Machine-learning estimates, not calculations

| Crystal | Space group | Case | Method | Migration barrier [eV] |
|---|---|---|---|---|
| Ga2O3 | C2/m | Co migration by the interstitial mechanism, β-phase, charge +2 | surrogate DFT-HSE06 | 0.36 |